# Output of a DFT surrogate for real and hypothetical materials

According to ML-r²SCAN, a neutral N monovacancy (v(N)) in NbV3N4 (Pm-3m) (nitrogen chemical potential at its upper limit) has an E_form of 1.51 eV. According to ML-r2SCAN+rVV10, Fr8GeOs3Br18Cl6 (P-1) has a predicted band gap Eg of 0.42 eV. According to ML-r²SCAN, CrBaN3 (Cmcm) has a predicted band gap Eg of 0.00 eV. According to ML-r2SCAN+rVV10, Na2GeTe3 (P21/c) has a directionally averaged lattice thermal conductivity κl at 300 K for a monoisotopic composition (Peierls–Boltzmann equation, r2SCAN) of 0.44 W m-1 K-1. At the ML-r2SCAN+rVV10 level, Pb (001) bonded to CrB-structured TaB (101) (remark: this method failed a lab check) shows an ideal work of separation of 1.79 J m⁻². At the ML-r²SCAN level, the (011) surface plane of Pd10Rh14Sr5 (Fmmm) shows an E_surf of 1.49 J m⁻². At the ML-r2SCAN+rVV10 level, Sc3Pu2Te5 (I-4m2) shows a B0 of 61 GPa. According to ML-HSE06, Li replacing Zn (LiZn) in ZnCd2GeTe4 (I-42m) (remark: further charges may be stable) has an acceptor level (0/−1) above Ev of 0.04 eV. According to ML-r2SCAN+U and HSE06, Co2CO4 (Pnma) has an electronic part of the relative permittivity (εel) of 3.53. According to ML-r2SCAN with HSE06's shift, amorphous Ti43Ca40Ta17 oxide (remark: a learned potential made the glass; this method failed a lab check) has a predicted E_Tauc of 4.49 eV. According to ML-HSE06 + spin-orbit coupling, the AlP1−xSbx (x = 0.3125)/InxAl1−xP (x = 0.5625) heterojunction, pseudomorphic on GaAs0.9375Sb0.0625(001) (remark: this method failed a lab check) has a VBM of AlP0.6875Sb0.3125 relative to In0.5625Al0.4375P of 0.54 eV. According to ML-r2SCAN+rVV10, CaF2 (111) on an AlNbO4 (001) substrate, fit 2 (remark: this method failed a lab check) has an ideal work of separation of 0.85 J m⁻². At the ML-r2SCAN+rVV10 level, FePt (001) on a SrMg2As2 (10-11) substrate (remark: this method failed a lab check) shows an ideal work of separation of 1.56 J m⁻². At the ML-r²SCAN level, amorphous SiO2/HfO2 with an oxide layer of 75% Ga and 25% Bi (remark: a learned potential made the glass; this method failed a lab check; the HfO2 is largely crystalline) shows a threshold voltage shift ΔVth of -0.164 V. According to ML-r²SCAN, Cu5Th (F-43m) has a G of 38.5 GPa. According to ML-r2SCAN with HSE06 band edges, a S monovacancy (VS) in CdLi4Ge2S7 (Cc) (remark: further charges may be stable) has an acceptor level (0/−1) above Ev of 3.06 eV.